# Predictions of a model fitted to DFT for materials that may not exist

ML-HSE06, on the structure from r2SCAN+U run on Mn₉MoW₂S₁₈ (No. 1) finished: electronic contribution to the dielectric constant = 9